* orthorhombic AuF₂₀NiSm₂Zr₂ (#62): ML-DFT-r2SCAN effective mass of holes 16.6 m0
* orthorhombic Al₃Pd₂Rb₅Se₅Y₅ (#22): ML-DFT-r2SCAN B0 30.4 GPa